These calculated values have been blurred a little, so none is exact.

If approximate r2SCAN+rVV10 with HSE06 band edges is used for the 2D heterostructure ZrSeS/PdSe$_2$, the resulting conduction-band offset (ZrSeS minus PdSe$_2$) is about -1.47 eV.
Approximate r2SCAN+rVV10 with HSE06 band edges conduction-band offset (LaOCl minus In$_2$Se$_3$-tet) for LaOCl on In2Se3-tet: 2.32 eV.
The conduction-band offset (Bi$_2$Se$_3$ minus GaS) that approximate r2SCAN+rVV10 with HSE06 band edges assigns to the 2D heterostructure Bi$_2$Se$_3$/GaS is -1.82 eV.
If you need the conduction-band offset (Mo$_{0.75}$W$_{0.25}$S$_2$ minus SnSe$_2$) for the 2D heterostructure Mo$_{0.75}$W$_{0.25}$S$_2$/SnSe$_2$, approximate r2SCAN+rVV10 with HSE06 band edges gives about 0.49 eV.
With approximate r2SCAN+rVV10 with HSE06 band edges, the conduction-band offset (InOBr minus PtO$_2$) for the 2D heterostructure InOBr/PtO$_2$ is 0.11 eV.
The entry for the 2D heterostructure MoSeTe/Mo$_{0.5}$W$_{0.5}$Te$_2$ records the approximate r2SCAN+rVV10 with HSE06 band edges conduction-band offset (MoSeTe minus Mo$_{0.5}$W$_{0.5}$Te$_2$) as about 0.4 eV.
In the case of the 2D heterostructure MoSTe/Mo$_{0.25}$W$_{0.75}$Se$_2$, the conduction-band offset (MoSTe minus Mo$_{0.25}$W$_{0.75}$Se$_2$) from approximate r2SCAN+rVV10 with HSE06 band edges is about 0.31 eV.
In approximate r2SCAN+rVV10 with HSE06 band edges, the conduction-band offset (LaOBr minus BiTeI) associated with the 2D heterostructure LaOBr/BiTeI is about 2.84 eV.
Approximate r2SCAN+rVV10 with HSE06 band edges predicts the conduction-band offset (phosphorene minus Mo$_{0.75}$W$_{0.25}$S$_2$) for the 2D heterostructure phosphorene/Mo$_{0.75}$W$_{0.25}$S$_2$ to be about 0.5 eV.
The predicted conduction-band offset (WTeSe minus WTe$_2$) for the 2D heterostructure WTeSe/WTe$_2$, using approximate r2SCAN+rVV10 with HSE06 band edges, is 0.2 eV.
Approximate r2SCAN+rVV10 with HSE06 band edges predicts the conduction-band offset (PtTe$_2$ minus HfSeS) for the 2D heterostructure PtTe$_2$/HfSeS (remark: unreliable, as it has next to no gap) to be 0.6 eV.
At the approximate r2SCAN+rVV10 with HSE06 band edges level, the conduction-band offset (SrFI minus InSe) for the 2D heterostructure SrFI/InSe is about 2.2 eV.
Within approximate r2SCAN+rVV10 with HSE06 band edges, the conduction-band offset (MoTeS minus MoS$_2$) for MoTeS on MoS2 comes to -0.57 eV.
The table lists the approximate r2SCAN+rVV10 with HSE06 band edges conduction-band offset (MoSe$_2$ minus GeSe) for MoSe2 on GeSe as -0.14 eV.
What does approximate r2SCAN+rVV10 with HSE06 band edges give for the conduction-band offset (BiOBr minus In$_2$Se$_3$-oct) of the 2D heterostructure BiOBr/In2Se3-oct? 0.29 eV.
